According to ML-DFT-r2SCAN, the (110) intermetallic RuIr3 surface in I4/mmm, no. 139 has a surface energy σ of 3.2 J/m2.
According to ML-r²SCAN+rVV10 with HSE06 band edges, a Li_Mg center in magnesium lithium selenide Mg3LiSe4 in P-43m, no. 215 (at the chemical potential limit most favorable to the defect) (remark: further charges may be stable) has a formation energy with the Fermi level at midgap of 0.6 eV.
At the ML-DFT-r2SCAN level, Sc2Ni5As2P2Rh5 in Immm shows a shear modulus of 73 GPa.
At the ML-r²SCAN+U level, C3H3MnNaO6 in P-3, no. 147 shows an effective hole mass of 19 m₀.
At the ML-DFT-r2SCAN level, BaSrCeSiO6 in P-1 shows a r2SCAN-BTE orientationally averaged lattice thermal conductivity at 300 K in the isotopically pure limit of 1.4 W/mK.
According to ML-r²SCAN+U and HSE06, Cd3Mg3Te2O12 in C2/c, no. 15 has a static εr of 11.
At the ML model of the study of a defect (r²SCAN, against HSE06's band edges, with one trapped carrier's self-interaction removed) level, a Cu_Al center in gallium aluminum phosphide GaAl3P4 in P-43m, no. 215 (remark: further charges may be stable) shows a defect formation energy for a midgap Fermi level, minimized over the allowed atomic chemical potentials of 1.5 eV.
At the ML-r²SCAN with HSE06 band edges level, ScAg4 on ZnO(10-10) (remark: this method failed a lab check) shows an electron Schottky barrier of -0.3 eV.
According to ML-r²SCAN+rVV10 with HSE06 band edges, a Mg_i center in magnesium manganese selenide MgMnSe2 in P3m1, no. 156 (at the chemical potential limit most favorable to the defect) (remark: further charges may be stable) has a formation energy with the Fermi level at midgap of 1.4 eV.
At the ML-r²SCAN+U+rVV10 level, the (010) LiFeH7C2O8 surface in P21/c, no. 14 (from the bulk band edges) shows an IP of 4.9 eV.
At the ML-r²SCAN+rVV10 level, cubic PbTiO3(100) on top of hexagonal Hf3Al3C5(0001) (remark: this method failed a lab check) shows a W_sep of 3.0 J/m2.
At the ML-r²SCAN+U level, the rubidium chromium fluoride Rb3CrF7 in P4/mbm, no. 127 shows an effective hole mass of 12 m₀.
According to ML-HSE06 + spin-orbit coupling, GaSb/GaPSb (Sb fraction 0.8125), coherently strained to (001)-oriented GaSb (remark: this method failed a lab check) has a conduction band offset of the second layer with respect to the first layer of -0.2 eV.
At the ML-r²SCAN+rVV10 with HSE06 band edges level, Fm-3m Al(110) on Cmc21 Ge2ON2(110) (remark: this method failed a lab check) shows an electron Schottky barrier of 1.0 eV.
According to ML-DFT-HSE06, Ba7SrHf8O24 in I4mm has an ε_inf of 4.1.
At the ML-r²SCAN+rVV10 level, a-Ga19As8Sb73 (at.%) (remark: a learned potential made the glass) shows a ρ of 5.9 g/cm^3.
According to ML-DFT-r2SCAN, the (10-11) surface plane of rhodium titanium telluride Rh2TiTe6 in P-3m1, no. 164 has a surface energy σ of 0.3 J/m2.
At the ML-DFT-HSE06 level, the barium indium protactinium sulfide Ba2InPaS6 in P21/c, no. 14 shows a static εr of 19.
According to ML-DFT-r2SCAN, V in the Ru matrix (T = 500 K) has a Gibbs free energy of grain boundary segregation of -0.2 eV.
According to ML-r²SCAN+rVV10, Pm-3m NdB6(111) on P42/mnm ZnF2(100) (remark: this method failed a lab check) has a W_sep of 1.0 J/m2.
According to ML-r²SCAN+rVV10, SnAsO3Cl in P21/c, no. 14 has an effective hole mass of 1.7 m₀.
At the ML-DFT-r2SCAN level, the lanthanum ruthenium germanide La4Ru2Ge5 in P2/m, no. 10 shows a ħω_p of 2.8 eV.
At the ML-DFT-r2SCAN level, CsHPO3F in P-1, no. 2 shows a formation energy of -2.3 eV per atom.
At the ML-DFT-r2SCAN level, the yttrium rhodium selenide YRhSe in P4/nmm, no. 129 shows an estimated bandgap of 0.0 eV.
According to ML-r²SCAN+rVV10, MnFeCo2Te2 in P3m1 has an estimated bandgap of 0.0 eV.
At the ML model of the study of a defect (r²SCAN, against HSE06's band edges, with one trapped carrier's self-interaction removed) level, an In_Ti center in barium strontium titanium oxide Ba7SrTi8O24 in I4mm, no. 107 (remark: further charges may be stable) shows a defect formation energy for a midgap Fermi level, minimized over the allowed atomic chemical potentials of -0.1 eV.
At the ML-r²SCAN+rVV10 with HSE06 band edges level, a Cu_S center in potassium copper platinum sulfide K2Cu2Pt3S8 in C2/m, no. 12 (at the chemical potential limit most favorable to the defect) (remark: further charges may be stable) shows a formation energy with the Fermi level at midgap of 1.6 eV.
According to ML-DFT-r2SCAN, the (10-14) YBO3 surface in R-3c, no. 167 has an IP of 6.4 eV.
According to ML-DFT-HSE06, the titanium cadmium oxide Ti4Cd2O in C2/m, no. 12 has an estimated bandgap of 0.0 eV.
According to ML-DFT-r2SCAN, a neutral Y vacancy in Y2ThRu6 in R-3m (Y-rich) has a formation enthalpy of 3.4 eV.
At the ML-GW (G0W0 from r²SCAN) level, the hafnium titanium oxide Hf7TiO16 in I-4m2, no. 119 shows an estimated bandgap of 5.7 eV.
At the ML-r²SCAN+rVV10 level, Co(0001) on a FeB-type ZrSi(111) substrate (remark: this method failed a lab check) shows a W_sep of 3.6 J/m2.